| formula | functional | remark | electron Schottky barrier [eV] |
|---|---|---|---|
| monolayer WS2 on Ni(111) | ML-r²SCAN+rVV10 with HSE06 band edges | this method failed a lab check | 0.82 |
| Zn (0001)/monolayer PtS2 junction | ML-r²SCAN+rVV10 with HSE06 band edges | this method failed a lab check | 0.66 |
| monolayer PtSe2 on Ag(100) | ML-r²SCAN+rVV10 with HSE06 band edges | this method failed a lab check | 0.75 |
| monolayer PtS2 on Ru(0001) | ML-r²SCAN+rVV10 with HSE06 band edges | this method failed a lab check | 1.26 |